Surrogate-model predictions

- tetragonal SrTiO3, Ge substituting for Sr next to the Nb_Ti substitutional defect: estimated HSE06 E_B (neutral) 0.07 eV